ML estimates for real and hypothetical materials (not calculations).

Calculations on CuNiP2O7 (P-1) with ML-hybrid DFT (HSE06) yield an estimated bandgap energy of 3.94 eV.
With ML-hybrid DFT (HSE06), we obtain for PaRb₃S₄ (Cmmm, No. 65) an estimated bandgap energy of 2.58 eV.
With ML-hybrid DFT (HSE06), we obtain for O₇Sc₂TeW (P4/nmm, No. 129) an estimated bandgap energy of 1.50 eV.
Calculations on AsLa₅S₅ (C2/m, No. 12) with ML-hybrid DFT (HSE06) yield an estimated bandgap energy of 0.00 eV.